# Learned estimates of DFT results for known or invented materials (not calculations)

Formula; Space group; System; Theory; Remark; Result
orthorhombic Co2AlB2; Cmmm, no. 65; neutral B-site vacancy, B-rich regime; ML-r2SCAN; -; formation enthalpy 0.05 eV
orthorhombic europium digermanide (EuGe2); Cmmm, no. 65; -; ML-r2SCAN; without LO-TO splitting; highest optical phonon frequency at Γ 230 1/cm